Learned estimates of DFT results for possibly hypothetical materials (not calculations).

| crystal | symmetry | functional | remark | maximum zone-center phonon frequency (no LO-TO splitting) [cm^-1] |
|---|---|---|---|---|
| YGeTe₃ | P3̄1m, no. 162 | ML-HSE06+D3 | without LO-TO splitting | 288 |
| SbB₃O₆ | C2, no. 5 | ML-r2SCANh | without LO-TO splitting | 1482 |
| strontium zinc germanide (SrZnGe₃) | P6₃/mmc, no. 194 | ML-r2SCAN meta-GGA | without LO-TO splitting | 241 |
| Cd₈Te₇O | P6₃/m, no. 176 | ML-r2SCAN+rVV10 | without LO-TO splitting | 381 |
| RaCu2O3 | C2/c | ML-r2SCAN+U | without LO-TO splitting | 608 |
| FrRbTe₁₅S₂₁ | P4₂/nbc, no. 133 | ML-r2SCAN+rVV10 | without LO-TO splitting | 391 |
| strontium zinc tin oxide (Sr₇Zn₂Sn₂O₅) | C2/m, no. 12 | ML-r2SCAN+rVV10 | without LO-TO splitting | 469 |
| PbMn2Br6 | P-1 | ML-r2SCAN+rVV10 | without LO-TO splitting | 205 |
| RuTeSe | P213 | ML-r2SCAN meta-GGA | without LO-TO splitting | 255 |
| Mo₃OS₅ | Cmc2₁, no. 36 | ML-r2SCAN meta-GGA | without LO-TO splitting | 605 |
| YSc₅Pd₄ intermetallic | P4/mmm, no. 123 | ML-r2SCAN meta-GGA | without LO-TO splitting | 233 |
| Sr₂Cu(PO₄)₂ | C2/m, no. 12 | ML-r2SCAN+U | without LO-TO splitting | 1135 |